# Estimates from a network trained on simulations for known or invented materials (not first-principles results)

formula  functional  remark  static dielectric constant
amorphous B71Si29 oxynitride with 58% N  ML-DFT (r2SCAN)  a learned potential made the glass  5.10
amorphous ZrO₂-Y₂O₃-HfO₂-TiO₂ (21.2 mol% HfO₂, 15.6 mol% TiO₂ and 11.7 mol% Y₂O₃, balance ZrO₂)  ML-DFT (r2SCAN)  a learned potential made the glass  22.4
amorphous Sc₀.₈₃B₀.₁₇O₀.₆N₀.₆  ML-DFT (r2SCAN)  a learned potential made the glass  20.8
amorphous HfO₂-Ta₂O₅-Y₂O₃ (16.4 mol% Ta₂O₅ and 15.1 mol% Y₂O₃, balance HfO₂)  ML-DFT (r2SCAN)  a learned potential made the glass  19.5
amorphous Se₉₄P₆  ML-DFT (r2SCAN)  a learned potential made the glass  8.5
amorphous La52Si25Nb23 oxide  ML-DFT (r2SCAN)  a learned potential made the glass  18.5
amorphous B₀.₇₁La₀.₂₉O₀.₇₇N₀.₄₉  ML-DFT (r2SCAN)  a learned potential made the glass  12.0
amorphous SiO₂-La₂O₃ (33.3 mol% La₂O₃, balance SiO₂)  ML-DFT (r2SCAN)  a learned potential made the glass  14.0
amorphous Ti86Si14 oxynitride with 42% N  ML-DFT (r2SCAN)  a learned potential made the glass  29.9
amorphous Hf₆₉W₃₁  ML-DFT (r2SCAN)  a learned potential made the glass  18.1
amorphous Na₀.₉Ba₀.₁O₀.₂₆N₀.₁₉  ML-DFT (r2SCAN)  a learned potential made the glass  12.0
amorphous Hf₀.₅Sc₀.₃₄Al₀.₁₆O₀.₇N₀.₇  ML-DFT (r2SCAN)  a learned potential made the glass  22.0
amorphous Si₀.₆₂Al₀.₁₅B₀.₁₂La₀.₁₁O₁.₃₈N₀.₂₈  ML-DFT (r2SCAN)  a learned potential made the glass  7.14
amorphous Se₅₆P₂₂Ge₁₇Te₅  ML-DFT (r2SCAN)  a learned potential made the glass  9.8
amorphous ZrO₂-La₂O₃ (27.4 mol% La₂O₃, balance ZrO₂)  ML-DFT (r2SCAN)  a learned potential made the glass  24.7
amorphous Mg₀.₈₇Ca₀.₁₃O  ML-DFT (r2SCAN)  a learned potential made the glass  10.5
amorphous S₃₇Se₃₃La₁₈As₁₂  ML-DFT (r2SCAN)  a learned potential made the glass  15.9
amorphous Se₄₅As₃₉Ge₁₁S₅  ML-DFT (r2SCAN)  a learned potential made the glass  10.5
amorphous Te47Nb46Ni4Hf3 oxide  ML-DFT (r2SCAN)  a learned potential made the glass  24.1
amorphous Se₆₁Ga₂₀In₁₉  ML-DFT (r2SCAN)  a learned potential made the glass  14.9
amorphous Al₂O₃-SiO₂-Na₂O-La₂O₃ (30.2 mol% Al₂O₃, 20.6 mol% Na₂O and 7.9 mol% La₂O₃, balance SiO₂)  ML-DFT (r2SCAN)  a learned potential made the glass  8.1
amorphous H26Si55C19 at 2.169 g/cm³  ML-DFT (r2SCAN)  a learned potential made the glass  12.4
amorphous S₅₁P₂₀Sb₁₅Ga₁₄  ML-DFT (r2SCAN)  a learned potential made the glass  15.0
amorphous SiO₂-doped In₂O₃ (14.8 mol% SiO₂)  ML-DFT (r2SCAN)  a learned potential made the glass  15.3
amorphous ZrO₂-TiO₂-Bi₂O₃ (24.9 mol% TiO₂ and 8.1 mol% Bi₂O₃, balance ZrO₂)  ML-DFT (r2SCAN)  a learned potential made the glass  25.5
amorphous Si79Zr13Al8 oxynitride with 24% N  ML-DFT (r2SCAN)  a learned potential made the glass  6.58
amorphous La46Mg21Ni20Hf13 oxide  ML-DFT (r2SCAN)  a learned potential made the glass  20.9
amorphous WO₃-Ga₂O₃-SnO₂ (34.1 mol% SnO₂ and 17.6 mol% Ga₂O₃, balance WO₃)  ML-DFT (r2SCAN)  a learned potential made the glass  10.7
amorphous Se₉₇Si₃  ML-DFT (r2SCAN)  a learned potential made the glass  7.8
amorphous Se₈₅S₉Sb₆  ML-DFT (r2SCAN)  a learned potential made the glass  9.4
amorphous Si₀.₆₈W₀.₃₂O₁.₃₁N₀.₆₇  ML-DFT (r2SCAN)  a learned potential made the glass  7.8
amorphous Si61Fe23B16 oxide  ML-DFT (r2SCAN)  a learned potential made the glass  4.75